Predictions of a model fitted to DFT for real and hypothetical materials (not first-principles results).

[ML-r²SCAN] AsF8P (space group P2_1/m, No. 11): r²SCAN energy gap without spin-orbit interaction = 6.42 eV
[ML-r²SCAN] BCoO3 (space group R3, No. 146): r²SCAN energy gap without spin-orbit interaction = 1.22 eV
[ML-r²SCAN] Rb5CaZn2SbSe7 (space group R3): r²SCAN energy gap without spin-orbit interaction = 2.45 eV
[ML-r²SCAN] Na3O4V (space group C2/c, No. 15): r²SCAN energy gap without spin-orbit interaction = 4.22 eV
[ML-r²SCAN] ordered Ge0.5Si0.5F3 (space group C2/c, No. 15): r²SCAN energy gap without spin-orbit interaction = 5.89 eV
[ML-r²SCAN] Br2H14Si15Te (space group P-1, No. 2): r²SCAN energy gap without spin-orbit interaction = 2.28 eV
[ML-r²SCAN] Sr2Ge2IrPdO10 (space group P1): r²SCAN energy gap without spin-orbit interaction = 0.40 eV
[ML-r²SCAN] Bi2O2Ra2Te3 (space group C2/m, No. 12): r²SCAN energy gap without spin-orbit interaction = 1.29 eV
[ML-r²SCAN] AsLaSeSr3Te2 (space group R3m, No. 160): r²SCAN energy gap without spin-orbit interaction = 1.32 eV
[ML-r²SCAN] Cl10H3KO2Si3 (space group P-1, No. 2): r²SCAN energy gap without spin-orbit interaction = 5.86 eV
[ML-r²SCAN] Ca2P2Zn (space group P-3m1, No. 164): r²SCAN energy gap without spin-orbit interaction = 1.09 eV
[ML-r²SCAN] HgILaLu4O11 (space group P2_1, No. 4): r²SCAN energy gap without spin-orbit interaction = 2.17 eV